## Ba3SnTe4 (Pmm2)
ML-r2SCAN+rVV10 and r2SCAN results
maximum longitudinal piezoelectric coefficient e33*: 0.61 C/m2

## tetragonal IrSiCo₄ (P4/mmm)
ML-r²SCAN results
cohesive energy Ec including the spin-orbit interaction: 5.08 eV atom⁻¹

## triclinic C₁₈H₁₀BrFVNiS₁₀ (P1)
ML-r2SCAN+rVV10 results
theoretical density: 2.08 g/cm3

## Fm-3m CaO(100) on P4/nmm SrHBr(001)
ML-r2SCAN+rVV10 results
interfacial dipole shift: 0.00 eV

## Ca4AgZn3 (Pmm2)
ML-r²SCAN results
lowest plasmon frequency: 10.0 eV

## Ca5Ge2P6 (Pbam)
ML-r²SCAN results
second-order elastic constant C66: 32.0 GPa

## NiRh6Cu (C2/m)
ML-r²SCAN results
degree of transport spin polarisation: -7 %

## monoclinic Y₃Zn₂Ga₄ (C2/m)
ML-r²SCAN results
fraction of daylight transmitted by a 10-nm-thick film: 32.1 %